Values estimated by a neural network for materials that may not exist

## Rh2Ga2Sb (space group P-3m1, no. 164)
ML-r²SCAN results
ε2 at 2 eV excluding the intraband (Drude) term: 17

## zinc-blende CdO(100) covered by MgAu(100), coincidence cell 2
ML-r2SCAN+rVV10 with HSE06 band edges results
remark: this method failed a lab check
p-SBH: 1.9 eV

## C3H2K2O5 (space group P21/c)
ML-r2SCAN+rVV10 results
stiffness coefficient c13: 21 GPa

## Hf6Nb8AlSi8Ni4 (space group P63/mmc, no. 194)
ML-r²SCAN results
mean imaginary part of the interband dielectric function from 800 to 2500 nm: 40

## Sc4La2N (space group Fd-3m)
ML-r²SCAN results
ε2 at 0.5 eV excluding the intraband (Drude) term: 69

## Y3Zn2In2 (space group C2/m, no. 12)
ML-r²SCAN results
ε2 at 3 eV excluding the intraband (Drude) term: 11

## La4ScZn7Si8 (space group P6mm, no. 183)
ML-r²SCAN results
real part of the dielectric function at 633 nm: 6

## La8Y6Al3Ag4 (space group I4/mcm, no. 140)
ML-r²SCAN results
ε2 at 1 eV excluding the intraband (Drude) term: 42